Y₆BiSb₂P₃ in C2/m, #12
functional: ML-r2SCAN+rVV10
real dielectric function ε1(633 nm): 7.8

Y2Mn2Zn5BiPt4 in Pmm2
functional: ML-DFT (r2SCAN)
real dielectric function ε1(633 nm): -3.4

Au₂Ni₄SiSb₃ in P4̄m2, #115
functional: ML-DFT (r2SCAN)
real dielectric function ε1(633 nm): -3.4

Ca₂Ru₃Mg₄ in Fmmm, #69
functional: ML-DFT (r2SCAN)
real dielectric function ε1(633 nm): -2.7

MgBa5Ga2 in P4/mmm
functional: ML-DFT (r2SCAN)
real dielectric function ε1(633 nm): -4.6

La₄NiRu₃ in I4₁/amd, #141
functional: ML-DFT (r2SCAN)
real dielectric function ε1(633 nm): -0.7

Y₄FeAl₁₂ in Im3̄m, #229
functional: ML-DFT (r2SCAN)
real dielectric function ε1(633 nm): 1.1

Ba₃Mg₇In₂ in R3̄m, #166
functional: ML-DFT (r2SCAN)
real dielectric function ε1(633 nm): -8.9

Hf₄CuB₄ in C2/m, #12
functional: ML-DFT (r2SCAN)
real dielectric function ε1(633 nm): 2.9

BaZr₅CuSi₂Pb₃ in P3̄m1, #164
functional: ML-DFT (r2SCAN)
real dielectric function ε1(633 nm): 5.3

V3Fe4Cr in P4/mmm
functional: ML-DFT (r2SCAN)
real dielectric function ε1(633 nm): 3.6

LaMg₂Pt in Cmcm, #63
functional: ML-DFT (r2SCAN)
real dielectric function ε1(633 nm): -5.2

La3Al2Si3Se in I4/m
functional: ML-DFT (r2SCAN)
real dielectric function ε1(633 nm): 4.3

SrY₂Ge₂ in P4/mbm, #127
functional: ML-DFT (r2SCAN)
real dielectric function ε1(633 nm): 8.3

TiVGeN in P-3m1
functional: ML-DFT (r2SCAN)
real dielectric function ε1(633 nm): -1.8

SrAl₂In₃Ga₃ in P2₁/c, #14
functional: ML-DFT (r2SCAN)
real dielectric function ε1(633 nm): -25.8

MgReZn₂ in Pmmn, #59
functional: ML-DFT (r2SCAN)
real dielectric function ε1(633 nm): 5.3

Hf₄Ga₂Si₂Au in R3̄m, #166
functional: ML-DFT (r2SCAN)
real dielectric function ε1(633 nm): 3.2

ScZrN in P3m1
functional: ML-DFT (r2SCAN)
real dielectric function ε1(633 nm): 2.3

Y2Ni3RuP4 in P-4m2
functional: ML-DFT (r2SCAN)
real dielectric function ε1(633 nm): 3.2

Li₂La₄GePd₄ in C2/m, #12
functional: ML-DFT (r2SCAN)
real dielectric function ε1(633 nm): -2.0

Th₃Ni₃Ag₄ in I4̄3d, #220
functional: ML-DFT (r2SCAN)
real dielectric function ε1(633 nm): -2.5

Mg2Pt4Ga5 in Fmmm
functional: ML-DFT (r2SCAN)
real dielectric function ε1(633 nm): -3.3

Ru3Ge2Si4 in C2/m
functional: ML-DFT (r2SCAN)
real dielectric function ε1(633 nm): 18.1

Sc8Al2CuPd in Cm
functional: ML-DFT (r2SCAN)
real dielectric function ε1(633 nm): -2.4

SiAs₃ in R3̄m, #166
functional: ML-r2SCAN+rVV10
real dielectric function ε1(633 nm): 10.4

LaScPd₄Ge₂ in P6̄m2, #187
functional: ML-DFT (r2SCAN)
real dielectric function ε1(633 nm): 1.5

CaPd₃Zn in Cm, #8
functional: ML-DFT (r2SCAN)
real dielectric function ε1(633 nm): -3.3

BaRuGa₃ in Pm3̄m, #221
functional: ML-DFT (r2SCAN)
real dielectric function ε1(633 nm): 13.7

Hf₅Fe₃ in P4/mmm, #123
functional: ML-DFT (r2SCAN)
real dielectric function ε1(633 nm): 4.4

LaZn₂Ga₂ in R3m, #160
functional: ML-DFT (r2SCAN)
real dielectric function ε1(633 nm): 0.4

Zn₂CrNi₅AgRh₃ in F4̄3m, #216
functional: ML-DFT (r2SCAN)
real dielectric function ε1(633 nm): -10.4